Values estimated by a neural network (not first-principles results).

Calculations on Cu$_{0.68}$La$_{0.19}$Ni$_{0.13}$ metallic glass with ML-r²SCAN (remark: a learned potential made the glass; the modulus is about 15% above a fully relaxed glass's) yield a Young's modulus of 61 GPa.
Calculations on a-Pb$_{0.79}$Si$_{0.21}$O$_{1.21}$ with ML-r2SCAN+rVV10 (remark: a learned potential made the glass) yield a Young's modulus of 34.1 GPa.
With ML-r2SCAN+rVV10, we obtain for a-HfWLaO$_x$N$_y$ (Hf:W:La = 47:30:23, O:N = 26:74) (remark: a learned potential made the glass) a Young's modulus of 125 GPa.
With ML-r2SCAN+rVV10, we obtain for amorphous P61Sn23Bi16 oxide (remark: a learned potential made the glass) a Young's modulus of 58 GPa.